crystal & space group & case & functional & remark & result \\
\hline
In$_{0.625}$Al$_{0.25}$Ga$_{0.125}$As$_{0.3125}$P$_{0.6875}$–AlP heterointerface (substrate: In$_{0.125}$Al$_{0.875}$P(001)) & - & - & ML-HSE06+SOC & this method failed a lab check & conduction-band edge of AlP above that of In$_{0.625}$Al$_{0.25}$Ga$_{0.125}$As$_{0.3125}$P$_{0.6875}$ -0.34 eV \\
Zn0.5Cd0.5S/Ge on GaP(001) & - & - & ML-HSE06+SOC & this method failed a lab check & conduction-band edge of Ge above that of Zn$_{0.5}$Cd$_{0.5}$S 0.17 eV \\
chalcopyrite MgSiSb$_{2}$ & - & (110) face, from the bulk band edges & ML-HSE06 & - & ionization potential 5.04 eV \\
orthorhombic Ba$_{6}$AsS$_{4}$ & Cmcm & - & ML-HSE06 & - & predicted band gap 0.00 eV \\